The (103) surface of PtCu3Al4 (space group P4/mmm) was studied in ML-DFT-r2SCAN, where its γ$_{surf}$ equals 1.13 J/m^2. A (30$\bar{3}$2) slab of ScTa$_2$B$_6$ (space group P6/mmm, hexagonal) was studied in ML-DFT-r2SCAN, where its γ$_{surf}$ equals 2.64 J/m^2. A (101) slab of SiP$_2$O$_7$ (space group P$\bar{1}$, triclinic) was studied in ML-r²SCAN+rVV10, where its γ$_{surf}$ equals 1.00 J/m^2. the (131) Sc3MnC3 surface (space group No. 63) was studied in ML-DFT-r2SCAN, where its γ$_{surf}$ equals 1.59 J/m^2. Within ML-r²SCAN+rVV10, a (100) slab of Li$_2$TeI$_6$ (space group P2$_1$/c, monoclinic) is found to have a γ$_{surf}$ of 0.16 J/m^2. Within ML-r²SCAN+rVV10, the (0001) surface of Ge2SnI6 (space group R3m) is found to have a γ$_{surf}$ of 0.13 J/m^2. Within ML-DFT-r2SCAN, a (001) slab of SrYInO$_4$ (space group Pca2$_1$, orthorhombic) is found to have a γ$_{surf}$ of 1.09 J/m^2. A (12$\bar{1}$) slab of Hf$_{10}$Ti$_3$Ga$_6$B$_{24}$Rh$_{19}$ (space group Pm, monoclinic) was studied in ML-DFT-r2SCAN, where its γ$_{surf}$ equals 2.16 J/m^2. A (101) slab of VGa$_2$Al$_8$ (space group C2/m, monoclinic) was studied in ML-DFT-r2SCAN, where its γ$_{surf}$ equals 0.98 J/m^2. Within ML-DFT-r2SCAN, a (20$\bar{2}$1) slab of MnGe$_2$ (space group P6/mmm, hexagonal) is found to have a γ$_{surf}$ of 0.85 J/m^2. The (100) surface of NiRh2Ir2 (space group Immm) was studied in ML-DFT-r2SCAN, where its γ$_{surf}$ equals 2.60 J/m^2. Within ML-DFT-r2SCAN, a (100) slab of Ac$_4$GaS$_3$ (space group I4/mmm, tetragonal) is found to have a γ$_{surf}$ of 0.63 J/m^2.